# Output of a DFT surrogate

palladium(001)/C54-type titanium disilicide (111) stack by ML-r2SCAN+rVV10 (remark: this method failed a lab check) => work of separation (WoS) 4.33 J/m2
LaAl0.25Sc0.75O3/LaScO3 on Sr0.5Pb0.5Zr0.25Ge0.75O3(001) by an ML model of a dielectric-dependent hybrid + spin-orbit coupling (remark: this method failed a lab check) => barrier height for electrons going from LaAl$_{0.25}$Sc$_{0.75}$O$_3$ to LaScO$_3$ -0.09 eV
ZnTi2O6 (Fddd), (211) surface, from the bulk band edges by ML-HSE => valence band maximum below the vacuum level 7.83 eV
tetragonal Cs$_2$PbSi (No. 120) by ML-r2SCAN+rVV10 => enthalpy of formation -0.24 eV atom⁻¹
junction between AlGaSb (12.5% Al) and cadmium selenide, coherently strained to (001)-oriented GaSb by ML-HSE06 + spin-orbit coupling (remark: this method failed a lab check) => barrier height for electrons going from Al$_{0.125}$Ga$_{0.875}$Sb to CdSe -0.75 eV
SnGeO$_x$ glass (Sn:Ge = 88:12) by ML-r2SCAN+rVV10 (remark: a learned potential made the glass) => modulus of elasticity in tension 120 GPa
tetragonal La$_2$BiO (No. 129) by ML-r²SCAN => bulk modulus K 70 GPa
orthorhombic Rb$_6$Ca$_2$Yb$_3$Co$_5$Si$_4$ (No. 38) by ML-GGA-PBEsol => bulk modulus K 18.5 GPa